Estimates, from a fitted model

% Gd0.928Rh0.072: ML-estimated H_V = 100 HV
% FeVRu2: ML-estimated H_V = 513 HV